Machine-learning estimates, not calculations

formula & space group & case & theory & remark & result \\
\hline
rutile SnO2 & - & Ta on Sn's site next to W on Sn's site & ML-HSE06 & shallow levels aren't counted & ε(+2/+1) − E_V 2.32 eV \\
α-Al2O3 & - & interstitial Na atom and Zr substituting for Al on neighbouring sites & estimated HSE06 & shallow levels aren't counted & -1/-2 level, VBM-referenced 7.73 eV \\
2H-MoS2 & P63/mmc & nearest-neighbour pair of K at an interstitial site and the C interstitial & ML-HSE06 & shallow levels aren't counted & ε(+1/0) − E_V 0.9 eV \\
ferroelectric orthorhombic HfO2 & - & complex of substitutional Sr on the Hf site and the Ba-on-Hf substitution at nearest-neighbour separation & estimated HSE06 & shallow levels aren't counted & ε(-2/-4) above the valence band maximum 1.94 eV \\
monoclinic ZrO2 & - & 1NN complex of Ti on the Zr sublattice with Ta on the Zr sublattice & ML-HSE06 & shallow levels aren't counted & ε(+1/0) − E_V 3.51 eV \\
ZrSiO4 & I41/amd & F replacing an O atom next to Y in place of one Zr atom & ML-HSE06 & shallow levels aren't counted & location of ε(0/-2) above the valence band edge 5.79 eV \\
beta-Ga2O3 & C2/m & nearest-neighbour pair of the K interstitial and N occupying one O site & surrogate HSE06 & shallow levels aren't counted & +2/+1 level relative to the VBM 1.4 eV \\
2H-AlN & - & Na_Al-Na_i pair & ML-estimated HSE06 & shallow levels aren't counted & transition level above valence band (+1/0) 0.73 eV \\
zinc-blende ZnTe & - & nearest-neighbor pair of a Li atom at an interstitial site and interstitial C & ML-HSE06 & shallow levels aren't counted & 0/-1 level, VBM-referenced 1.1 eV \\
tetragonal SrTiO3 & I4/mcm & vacancy left by a missing Sr atom in the first coordination shell of Ga substituting for Ti & ML-predicted HSE06 & shallow levels aren't counted & 0/-1 level, VBM-referenced 0.64 eV \\
zinc-blende GaAs & F-43m & Se_As-N_i pair & ML-estimated HSE06 & shallow levels aren't counted & transition level for +1/0 relative to the VBM 0.14 eV \\
sphalerite (ZnS) & - & one Cl atom in place of a host S atom as a nearest neighbour of a single Ga atom replacing Zn & estimated HSE06 & shallow levels aren't counted & (+2/0) level measured from the valence band maximum 2.32 eV \\